Estimated by a model fitted to DFT

ML-estimated r²SCAN predicts that Cdᵢ migration in zircon-type ZrSiO₄ (2+ charge state) has a migration barrier of 0.13 eV. surrogate HSE predicts that the complex formed by a Zr-on-Sc substitution and H at an interstitial site in bixbyite Sc₂O₃ has an Eb (EF at the CBM, > 0 is attractive) of 0 eV. ML-estimated HSE gives the complex formed by a W-on-Zr substitution and Na at an interstitial site in monoclinic ZrO₂ in P2₁/c an Eb (W_Zr⁻ + Naᵢ⁺ -> (W_Zr-Naᵢ)⁰, > 0 is attractive) of 0.47 eV. ML-predicted HSE predicts that Coᵢ migration in β-Ga₂O₃ (2+ charge state) has a migration barrier of 0.33 eV. ML-r²SCAN predicts that Y migration by the vacancy mechanism in TaC in Fm-3m (rock-salt, on C's site, paired with a vacancy of C) has a migration barrier of 4.14 eV. ML-predicted HSE gives the complex formed by a C-on-Ge substitution and a Sr-on-Ge substitution in alpha-quartz GeO₂ in P3₁21 an Eb (C_Ge⁰ + Sr_Ge²⁺ -> (C_Ge-Sr_Ge)²⁺, > 0 is attractive) of 1.76 eV. surrogate HSE gives the complex formed by a B-on-Hf substitution and a Se-on-O substitution in HfZrO₄ in Pc (an ordered alloy) an Eb (B_Hf⁺ + Se_O⁴⁺ -> (B_Hf-Se_O)⁵⁺, > 0 is attractive) of 5 eV. ML-estimated HSE gives the complex formed by a C-on-O substitution and a Nb-on-In substitution in c-In₂O₃ (remark: shallow levels aren't counted) a trap level Et − Ev (2+/0) of 2.36 eV. ML-estimated r²SCAN gives vacancy-mediated Zn diffusion on the Au sublattice in Au a migration barrier of 0.5 eV. estimated HSE predicts that Be on Ga's site next to La on Ga's site in CuAu-I ordered InGaAs2 in P-4m2 (an ordered alloy) has an Eb (Be_Ga⁻ + La_Ga⁰ -> (Be_Ga-La_Ga)⁻, > 0 is attractive) of 0.2 eV. ML-estimated HSE predicts that the complex formed by a Hf-on-Si substitution and a Sc-on-Si substitution in alpha-quartz SiO₂ in P3₂21 has an Eb (Hf_Si⁰ + Sc_Si⁺ -> (Hf_Si-Sc_Si)⁺, > 0 is attractive) of 0.67 eV. estimated HSE predicts that the complex formed by Ba at a substitutional site and Co at an interstitial site in Si has an Eb (Ba_Si²⁻ + Coᵢ⁺ -> (Ba_Si-Coᵢ)⁻, > 0 is attractive) of 1.25 eV. estimated HSE gives the complex formed by a Ca-on-Hf substitution and a Si-on-O substitution in monoclinic HfO₂ an Eb (Ca_Hf²⁻ + Si_O⁻ -> (Ca_Hf-Si_O)³⁻, > 0 is attractive) of -0.14 eV. ML-estimated HSE predicts that I on N's site next to Mo on Ga's site in wurtzite GaN in P63mc (remark: shallow levels aren't counted) has a trap level Et − Ev (5+/4+) of 0.14 eV. ML-estimated HSE predicts that the complex formed by Cu at an interstitial site and K at an interstitial site in zinc-blende SiC has an Eb (Cuᵢ⁻ + Kᵢ⁺ -> (Cuᵢ-Kᵢ)⁰, > 0 is attractive) of 0.89 eV. surrogate HSE gives the complex formed by an I-on-Te substitution and Fe at an interstitial site in CdTe an Eb (neutral defects, > 0 is attractive) of 0.15 eV. surrogate r²SCAN gives Ptᵢ migration in bulk 2H-WSe₂ (2+ charge state) a migration barrier of 1.43 eV. ML-HSE predicts that In on Mg's site next to interstitial H in MgO in Fm-3m (remark: shallow levels aren't counted) has a trap level Et − Ev (2+/0) of 4.18 eV. estimated HSE gives the complex formed by a Si-on-In substitution and a W-on-In substitution in InP (remark: shallow levels aren't counted) a trap level Et − Ev (3+/2+) of 0.44 eV. ML-estimated HSE gives the complex formed by Na at a substitutional site and Ni at an interstitial site in Ge (remark: shallow levels aren't counted) a trap level Et − Ev (−/2−) of 0.69 eV. surrogate HSE gives the complex formed by a Te-on-O substitution and a Zr-on-Al substitution in θ-Al₂O₃ in C2/m (remark: shallow levels aren't counted) a trap level Et − Ev (+/0) of 5.15 eV. estimated HSE predicts that the complex formed by a Ni-on-Al substitution and Na at an interstitial site in AlN has an Eb (neutral defects, > 0 is attractive) of 5.04 eV. ML-predicted HSE gives Feᵢ migration in ZnO (3+ charge state) a migration barrier of 0.92 eV. ML-predicted r²SCAN predicts that vacancy-mediated Cd diffusion on the Y sublattice in rhombohedral YOF (4- charge state) has a migration barrier of 2.81 eV. estimated r²SCAN gives Gaᵢ migration in AlAs (1+ charge state) a migration barrier of 1.22 eV. ML-HSE predicts that the complex formed by a F-on-As substitution and a Ti-on-Ga substitution in GaAs (remark: shallow levels aren't counted) has a trap level Et − Ev (−/2−) of 1.32 eV. ML-estimated HSE predicts that the complex formed by an I-on-Sb substitution and an Y-on-Ga substitution in GaSb has an Eb (I_Sb⁰ + Y_Ga⁰ -> (I_Sb-Y_Ga)⁰, > 0 is attractive) of 0.47 eV. surrogate HSE predicts that Si on Al's site next to interstitial Cr in rhombohedral LaAlO3 in R-3c has an Eb (neutral defects, > 0 is attractive) of 0.64 eV. estimated HSE gives the complex formed by Sn at a substitutional site and Cl at an interstitial site in cubic diamond (C) (remark: shallow levels aren't counted) a trap depth Ec − Et (0/−) of 1.19 eV. ML-predicted r²SCAN predicts that Pd migration by the interstitial mechanism in Si2N2O in Cmc21 (orthorhombic, charge +2) has a migration barrier of 0.67 eV. estimated HSE gives the complex formed by an As-on-N substitution and a K-on-Si substitution in beta-Si₃N₄ an Eb (EF at the CBM, > 0 is attractive) of 0.25 eV. ML-predicted r²SCAN predicts that Nbᵢ migration in wurtzite BeO (2+ charge state) has a migration barrier of 2.03 eV.